Learned estimates of DFT results for real and hypothetical materials:

Calculations on Rh (001) on top of AlN (11−20) (wurtzite type) with ML-r2SCAN+rVV10 with HSE06 band edges yield an n-SBH of 3.32 eV.
Calculations on an In0.6875Ga0.3125As/In0.125Al0.875As heterostructure (substrate: InP(001)) with ML-HSE06 with spin–orbit coupling (remark: this method failed a lab check) yield a valence band discontinuity ΔEv (positive if higher in In0.6875Ga0.3125As) of 0.39 eV.
Calculations on Mg6Ga5Al (space group Immm) with ML-r²SCAN yield a ΔHf of -0.11 eV per atom.
Calculations on a (100)-oriented HfZrZn2In surface (space group Amm2) with ML-r²SCAN yield a work function Φ of 4.12 eV.
With ML-RPBE, we obtain for a (210)-oriented Ga4Sb3N surface (space group P-43m) an energy of oxygen adsorption with the revised Perdew–Burke–Ernzerhof (RPBE) functional of 0.06 eV.
Calculations on Mg3Se2SO12 (space group P1) with ML-r²SCAN yield a mh of 10.8 m_e.
Calculations on As8Si12S73Te7 glass with ML-r2SCAN+D3 (remark: a learned potential made the glass) yield an estimated bandgap without tail states of 2.03 eV.
Calculations on Sb5Ge14Te81 glass with ML-r2SCAN with HSE06's shift (remark: a learned potential made the glass; this method failed a lab check) yield an estimated Eg (Tauc) of 0.55 eV.
With ML-r2SCAN+rVV10, we obtain for a (103)-oriented Li5Mg2AlP4 surface (space group I-42m) an E_vac − E_VBM of 4.03 eV.
With ML-r²SCAN, we obtain for Mg2Hg5In3 (space group P6/mmm) an estimated VBM–CBM gap of 0.00 eV.
Calculations on Ti(SeO4)2 (space group C2/c) with ML-DD-RSH-CAM with spin-orbit coupling yield an estimated VBM–CBM gap of 6.56 eV.
With ML-r2SCAN+rVV10, we obtain for amorphous Ga23As7Se70 (remark: a learned potential made the glass) an E of 21.6 GPa.